Properties predicted by machine learning for real and hypothetical materials:

When the (102) surface of Na2NH in Pnma is calculated with ML-r2SCAN, the surface energy is 0.34 J/m2.
We ran ML-r2SCAN+rVV10 on Bi2P8S9 in P31c (remark: without LO-TO splitting) and found that its highest zone-center phonon frequency is 549 cm-1.
When the 1L-PbI2/PtTe interface is calculated with ML-r2SCAN+rVV10, the unrelaxed work of separation is 0.22 J/m².
We ran ML-r2SCAN+rVV10 on monolayer MoSSe (S side down) on Au(110) and found that its unrelaxed work of separation is 0.83 J/m².
We ran ML-r2SCAN on In and Bi on each other's sites in Ca2BiInO6 in P21/c (charge: 0) and found that its energy to exchange two nearby atoms is 0.71 eV.
When Zn16Cd7HgSb16 (zinc cadmium mercury antimonide) in P-3m1 is calculated with ML-r2SCAN+rVV10, the predicted band gap is 0.00 eV.
When RbLaCl4 (rubidium lanthanum chloride) in Pnna is calculated with ML-r2SCAN+U+rVV10 and HSE06, the static dielectric constant is 7.3.
We ran ML-r2SCAN with HSE06 band edges on AuCu on N-terminated diamond(001) (remark: this method failed a lab check) and found that its electron barrier is 3.27 eV.
When the (100) surface plane of Co6InGe (cobalt indium germanide) in P4/mmm is calculated with ML-BEEF-vdW, on RPBE's structures, the adsorption energy of CO by BEEF-vdW is -1.58 eV.
We ran ML-r2SCAN on a-La0.77W0.14Hf0.09O1.755 (remark: a learned potential made the glass) and found that its static dielectric constant is 23.8.
We ran ML-r2SCAN+rVV10 on amorphous Ni73Si24Hf3 oxynitride with 39% N (remark: a learned potential made the glass) and found that its density is 4.97 g/cm³.
When the (0001) surface of Hf3Zr2Hg2Se2N2 in R-3m is calculated with ML-r2SCAN, the work function is 4.54 eV.